| Compound | Space group | Case | Method | Remark | Result |
|---|---|---|---|---|---|
| Rb$_2$RhNp$_3$O$_{12}$ | C2, #5 | - | ML-DFT-r2SCAN | - | conduction-band effective mass 6 m0 |
| CsPb$_3$Cl$_7$ | C2/m, #12 | - | ML-r2SCAN+rVV10 | - | conduction-band effective mass 0.7 m0 |
| OsB2 on GaSb(110) | - | - | ML-DFT-r2SCAN | - | specific interface energy γ$_i$ 1.4 J/m^2 |
| CaHf$_2$TeO$_8$ | Cmmm, #65 | Te on the Hf site (TeHf), under the most favorable growth conditions for the defect | ML-r2SCAN with HSE06 band edges | further charges may be stable | formation energy (E$_F$ = E$_g$/2) 0.6 eV |
| amorphous Ga78Mg22 oxynitride with 8% N | - | - | ML-DFT-r2SCAN | a learned potential made the glass | estimated bandgap energy with band tails included 2.8 eV |
| KLu$_2$CN$_3$O$_5$ | P$\bar{1}$, #2 | - | ML-DFT-r2SCAN | - | estimated energy gap 3.8 eV |
| NbS on top of diamond(100) | - | - | ML-r2SCAN with HSE06 band edges | this method failed a lab check | n-type Schottky barrier height 3.9 eV |
| GdGa$_2$TeCl$_2$F | Pmmn, #59 | - | ML-DFT-r2SCAN | - | bulk modulus B 23 GPa |